Estimated by a model fitted to DFT

4H-SiC, nearest-neighbour pair of a single Al atom replacing Si and substitutional Pt on the Si site / surrogate HSE06 / complex binding energy with E_F at the conduction band's bottom -0.81 eV
theta-Al2O3 (C2/m), N_O substitution next to Zn at an Al site / ML-HSE06 / binding energy for all-neutral constituents 1.3 eV
hafnon (HfSiO4), single Ta atom replacing Si and Al at a site normally held by Si side by side / ML-estimated HSE06 (remark: shallow levels aren't counted) / -1/-2 ionization level above the VBM 6.19 eV
diamond cubic Si, Ag_Si-Al_Si complex / surrogate HSE06 / binding energy (attraction positive) for Ag_Si(0) + Al_Si(-1) → Ag_Si–Al_Si(-1) 0.75 eV